SrMg₂H₆ [P4/mmm, #123]
functional: ML-r2SCAN
in-plane (ab) electron effective mass: 0.42 m_e

C₁₀F₂₁VO₇ [P2₁, #4]
functional: ML-r2SCAN with spin–orbit coupling
VB spin splitting: 0.00 meV

Ba₉Tl₄Ag₃O₄ [P1̄, #2]
functional: ML-r2SCAN
B: 31 GPa

FeSn₂Ga₃(PO₄)₆ [P1, #1]
functional: ML-r2SCAN+U
elastic constant C11: 108 GPa

Y₁₈Zn₄Cu₂Sb₆Ir₃ [Cmm2, #35]
functional: ML-r2SCAN+rVV10
interband imaginary permittivity ε″ at 1 eV: 30.2

Li2SnS3 [Imm2]
functional: ML-r2SCAN
ZPE: 45.4 meV/atom

HfNiIrGa [P2/m, #10]
functional: ML-r2SCAN
d ln M/d ln V: 2.65

TiCoRuB₂ [I4̄m2, #119]
functional: ML-r2SCAN
elastic constant C44: 151.7 GPa